compound	symmetry	case	functional	remark	result
Ba2SrAg3	P4/mmm	(211) surface	ML-r2SCAN	-	work function 2.42 eV
CaSi contact on AlGaSb2 (110)	-	-	ML-r2SCAN	-	interface energy -0.18 J/m²
Ca6Ta5O18	R-3, rhombohedral	-	ML-r2SCAN	-	predicted band gap 0.00 eV
rhombohedral Al2O3 (0001) grown on CaSb2O6 (10-11)	-	-	ML-r²SCAN+rVV10 with HSE06 band edges	-	valence offset (film less substrate) 0.84 eV
amorphous germanium-phosphorus-tellurium (23 at.% Ge, 9 at.% P and 68 at.% Te)	-	-	ML-r²SCAN with HSE06's shift	a learned potential made the glass; this method failed a lab check	predicted Tauc gap 0.55 eV
Ba2SeS	R-3m, rhombohedral	fluorine at the selenium position (F_Se)	ML-r²SCAN+rVV10 with HSE06 band edges	further charges may be stable	transition level above valence band (+1/0) 2.89 eV
Sb2Te (0001) on top of Bi2Te2Se (0001), lattice match 2	-	-	ML-r²SCAN+rVV10 with HSE06 band edges	this method failed a lab check	electron barrier -0.66 eV
La2Zr8Ga3B2C4	Cmce, orthorhombic	-	ML-r²SCAN+rVV10	-	shear modulus 81 GPa
NiHfTeO6	P-31c, trigonal	-	ML-r²SCAN+U	-	predicted band gap 3.22 eV
K2Au2P2Se6	P2/m	-	ML-r²SCAN+rVV10	-	hole mass 0.97 m_e
film of K (110) on bixbyite-type Sc2O3 (110)	-	-	ML-r²SCAN+rVV10	this method failed a lab check	work of separation 0.48 J/m²
NiCo	P4/mmm, tetragonal	-	ML-r²SCAN, quasi-harmonic to first order	-	mean linear thermal expansion at 300 K by r2SCAN 11.7 10⁻⁶/K
Co3Pd	Pm-3m, cubic	(221) surface	ML-r2SCAN	-	surface energy 2.15 J/m²
junction between In0.0625Al0.75Ga0.1875Sb and AlGaSb (37.5% Al) grown on GaSb(001)	-	-	ML-HSE06 + SOC	this method failed a lab check	hole barrier from the first layer into the second -0.14 eV
LaNi5 on diamond(001)	-	-	ML-r²SCAN with HSE06 band edges	this method failed a lab check	electron barrier 4.17 eV
amorphous molybdenum-lanthanum-nitrogen (60 at.% Mo, 36 at.% La and 4 at.% N)	-	-	ML-r2SCAN	a learned potential made the glass	density 7.87 g/cm³